# Approximate values from a learned model

formula & space group & functional & bulk modulus K [GPa] \\
\hline
FeSr$_{2}$Ge$_{2}$O$_{7}$ & P2$_{1}$2$_{1}$2, no. 18 & ML-r2SCAN+U & 78 \\
Fr2AgAs & Cmcm & ML-r2SCAN+rVV10 & 19.2 \\